Surrogate-model predictions for real and hypothetical materials.

ML-r2SCAN on a learned potential's paths run on Rh₂TiZnO₆ in Cmmm, Zn vacancy (V_Zn) diffusion, path: the easiest finished: migration barrier = 0.53 eV
ML-r2SCAN+rVV10 on a learned potential's paths run on BeCdSe₂ in R3m, interstitial Se diffusion, path: the easiest finished: migration barrier = 0.25 eV
ML-r2SCAN on a learned potential's paths run on Zr5Au3 in P2221, Au migration by the vacancy mechanism, path: the easiest finished: migration barrier = 1.42 eV
ML-r2SCAN on a learned potential's paths run on NaSi₂N₃ in P3₁, Na vacancy (V_Na) diffusion, ion charge: 2, path: the easiest finished: migration barrier = 0.79 eV
ML-HSE06 on a learned potential's paths run on Ga₂Sr₂O₅ in Ima2, Sr vacancy (V_Sr) diffusion, ion charge: 2, path: the easiest finished: migration barrier = 1.83 eV
ML-r2SCAN on a learned potential's paths run on CaC2 in I4/mmm, Ca migration by the vacancy mechanism, charge: 2, path: the easiest finished: migration barrier = 0.86 eV
ML-r2SCAN on a learned potential's paths run on In₈CuFe₂ in P4/mmm, interstitial In diffusion, path: the easiest finished: migration barrier = 0.38 eV
ML-r2SCAN on a learned potential's paths run on W₂B₃ in Cmcm, interstitial B diffusion, path: the easiest finished: migration barrier = 1.24 eV
ML-r2SCAN on a learned potential's paths run on C₂BiO₂ in I4/mmm, O vacancy (V_O) diffusion, path: the easiest finished: migration barrier = 0.71 eV
ML-r2SCAN on a learned potential's paths run on CaSi₂ in R-3m, Si vacancy (V_Si) diffusion, path: the easiest finished: migration barrier = 0.51 eV
ML-HSE06 on a learned potential's paths run on Ga₂Ge₂SeS in P3m1, S vacancy (V_S) diffusion, ion charge: -2, path: the easiest finished: migration barrier = 1.59 eV
ML-r2SCAN on a learned potential's paths run on Ga₃Eu in Pm-3m, Ga vacancy (V_Ga) diffusion, path: the easiest finished: migration barrier = 0.49 eV
ML-r2SCAN+rVV10 on a learned potential's paths run on Ba₃SiBi₄Te₃Se₇ in P2₁, Te vacancy (V_Te) diffusion, ion charge: -2, path: the easiest finished: migration barrier = 1.03 eV
ML-r2SCAN on a learned potential's paths run on Ba2Sn in Pnma, Ba migration by the vacancy mechanism, path: the easiest finished: migration barrier = 0.46 eV
ML-r2SCAN on a learned potential's paths run on Ca2SnGe2 in P4/mbm, Ca migration by the vacancy mechanism, path: the easiest finished: migration barrier = 1.17 eV
ML-r2SCAN on a learned potential's paths run on Co₃FeMo₂ in R32, Fe vacancy (V_Fe) diffusion, path: the easiest finished: migration barrier = 1.35 eV